Properties predicted by machine learning for real and hypothetical materials (not calculations):

ML-r2SCAN with HSE06 band edges run on ZrLu₂O₅ (Cmcm, orthorhombic), Si at the O position, defect formation energy minimized over growth conditions (remark: further charges may be stable) finished: formation energy (EF = Eg/2) = 2.84 eV
ML-HSE06 + spin-orbit coupling run on GaAs₁₋ₓPₓ (x = 0.9375)–InₓAl₁₋ₓP (x = 0.5) heterointerface (substrate: GaP(001)) (remark: this method failed a lab check) finished: conduction band offset of In₀.₅Al₀.₅P with respect to GaAs₀.₀₆₂₅P₀.₉₃₇₅ = -0.42 eV